ML estimates for materials that may not exist (not first-principles results):

Q: What does ML-HSE06 on a learned potential's paths give for sulfur interstitial migration in cubic Zn₄TeS₃ (space group P4̄3m, #215) (path: the easiest)?
A: The migration barrier is 0.6 eV.

Q: What does ML-r2SCAN on a learned potential's paths give for Ag migration by the interstitial mechanism in Ag2FeScS4 (space group Pnn2) (charge: 1, path: the easiest)?
A: The migration barrier is 0.1 eV.

Q: What does ML-HSE06 on a learned potential's paths give for strontium vacancy (V_Sr) diffusion in orthorhombic Sr₂Mg₃O₅ (space group Pmmn, #59) (ion charge: 2, path: the easiest)?
A: The migration barrier is 1.4 eV.

Task: estimate the ML-HSE06 on a learned potential's paths result for oxygen vacancy (V_O) diffusion in tetragonal BaSr₃Si₄O₁₂ (space group P4/mmm, #123) (ion charge: -2, path: the easiest).
Answer: migration barrier 0.7 eV

Task: estimate the ML-r2SCAN on a learned potential's paths result for zinc vacancy (V_Zn) diffusion in hexagonal TiMo₂ZnC₂ (space group P6₃/mmc, #194) (path: the easiest).
Answer: migration barrier 0.6 eV

Task: estimate the ML-r2SCAN+rVV10 on a learned potential's paths result for zinc vacancy (V_Zn) diffusion in triclinic ZnAs₂F₁₂ (space group P1̄, #2) (ion charge: 2, path: the easiest).
Answer: migration barrier 1.5 eV

Q: What does ML-HSE06 on a learned potential's paths give for silver vacancy (V_Ag) diffusion in tetragonal AgScCr₂O₈ (space group I4̄m2, #119) (ion charge: 1, path: the easiest)?
A: The migration barrier is 1.5 eV.

Q: What does ML-HSE06 on a learned potential's paths give for holmium vacancy (Vac_Ho) diffusion in Ho₂V₂O₇ pyrochlore (ion charge: 3, path: the easiest)?
A: The migration barrier is 2.0 eV.

Task: estimate the ML-HSE06 on a learned potential's paths result for strontium vacancy (V_Sr) diffusion in orthorhombic Sr₂HfO₄ (space group Pnma, #62) (ion charge: 2, path: the easiest).
Answer: migration barrier 1.0 eV

Task: estimate the ML-r2SCAN on a learned potential's paths result for silver vacancy (V_Ag) diffusion in cubic Ag₃PO₄ (space group P4̄3n, #218) (ion charge: 1, path: the easiest).
Answer: migration barrier 0.0 eV

Task: estimate the ML-HSE06 on a learned potential's paths result for Y migration by the vacancy mechanism in TlY4InTe8 (space group R-3m) (charge: 3, path: the easiest).
Answer: migration barrier 1.3 eV

Q: What does ML-r2SCAN on a learned potential's paths give for Sb migration by the interstitial mechanism in Ca2SbC (space group P63/mmc) (path: the easiest)?
A: The migration barrier is 0.4 eV.